# Output of a DFT surrogate for real and hypothetical materials

| compound | symmetry | case | method | remark | result |
|---|---|---|---|---|---|
| AgBBeSe3 | Cc | - | ML-r2SCAN+rVV10 | - | volume 18.6 Å³/atom |
| ScNbF7 | Fmmm | - | ML-DFT-HSE06 | - | refractive index 1.508 |
| LiCrTaS4 | Imma | - | ML-DFT-r2SCAN | - | longitudinal sound speed 4.77 km/s |
| Ag2Ge2Sr | I4/mmm | - | ML-DFT-r2SCAN | - | Young's modulus 90 GPa |
| ZrSe2(0001) contacted by FeRh(100) | - | - | ML-r2SCAN+rVV10 with HSE06 band edges | this method failed a lab check | hole barrier 0.67 eV |
| O7P2Tl4 | P-3m1 | - | ML-DFT-r2SCAN | - | highest longitudinal phonon frequency at gamma 1148 cm-1 |
| MgCr2H12 | P-1 | - | ML-DFT-HSE06 | - | birefringence 0.397 |
| Ba2Ge2O7Sr | I4/mmm | - | ML-DFT-r2SCAN | - | net moment 0.000 μB/atom |
| AlF10FeK4 | P-1 | - | ML-DFT-r2SCAN | - | Young's modulus 53 GPa |
| La2IrCuSi4 | Amm2 | - | ML-DFT-r2SCAN | - | transverse sound speed 3.02 km/s |
| At2Au2Mg | I4_1/amd | - | ML-DFT-r2SCAN | - | density 8.19 g/cm³ |
| ScNb2Rh3 | Fmm2 | - | ML-DFT-r2SCAN | - | resistivity times mean free path along best axis 9.9 ×10⁻¹⁶ Ω m² |
| BaBi9Ni3 | C2/m | - | ML-DFT-r2SCAN | - | states at Fermi level 0.529 per eV per atom |
| ThCr2Si2-type Co2Si2Sm | - | - | ML-DFT-r2SCAN | - | interband ε2 (2 eV) 12.0 |
| La3Ni2Pt4 | C2/m | - | ML-DFT-r2SCAN | - | interband ε2 (2 eV) 21.5 |
| AgAlAuInO4 | P2/m | - | ML-DFT-HSE06 | - | density 8.34 g/cm³ |
| Li2MgFe3OF11 | P-1 | - | ML-r2SCAN+U | - | density 3.52 g/cm³ |
| Rh2Sn3W | P4/mmm | - | ML-DFT-r2SCAN | - | hydrostatic bulk modulus 159 GPa |
| B7Ir7Mn3RuSr7Ta4 | I4mm | - | ML-DFT-r2SCAN | - | rms Fermi velocity 2.79 ×10⁵ m/s |
| Al2MoPd9 | P4/mmm | - | ML-DFT-r2SCAN | - | permittivity at 633 nm (ε1) -6.2 |
| Li2RhGa6 | P-3m1 | - | ML-DFT-r2SCAN | - | absorption of a small sphere in water (400 to 700 nm) 12.8 μm²/μm³ |
| C7H10AgBrN2O4 | P-1 | - | ML-DFT-r2SCAN | - | r2SCAN gap without the coupling 2.87 eV |
| CuPdCr2O8 | P-3 | - | ML-DFT-r2SCAN | - | elastic constant (C11) 74 GPa |
| PbS3Sr2 | Immm | - | ML-r2SCAN+rVV10 shifted to the HSE06 gap | - | estimated onset above band gap 0.050 eV |
| Pd4PtRh | C2/m | - | ML-DFT-r2SCAN | - | width of hyperbolic range 0.000 eV |
| OPdSn2Zn3 | P6_3/mmc | - | ML-DFT-r2SCAN | - | interband ε2 (1.25 eV) 27.3 |
| Cr6Li9Pa2SrTe18 | P4/mmm | - | ML-DFT-r2SCAN | - | highest plasma frequency 1.31 eV |
| Rh5Y | P6/mmm | - | ML-DFT-r2SCAN | - | mean sound speed 3.17 km/s |
| Ag2GeHf3HgS7 | I4/mmm | - | ML-r2SCAN+rVV10 | - | volume 20.4 Å³/atom |
| AlAuPd4 | Cmmm | - | ML-DFT-r2SCAN | - | states at Fermi level 0.353 per eV per atom |
| Al8Au5La2W2 | Cmmm | (170) facet | ML-DFT-r2SCAN | - | tensile surface stress averaged over directions 1.11 N/m |
| HIMg4N2 | R-3m | - | ML-r2SCAN+rVV10 | - | cohesive energy 3.39 eV/atom |